Surrogate-model predictions

formula & functional & remark & ideal work of separation [J m-2] \\
\hline
VP(10$\bar{1}$0)/SrMg$_{2}$Bi$_{2}$(0001) junction & estimated r2SCAN+rVV10 & this method failed a lab check: work of separation & 0.85 \\
I4/mmm TiAl3(112) on C2/m Pt3Si(110) & estimated r2SCAN+rVV10 & - & 4 \\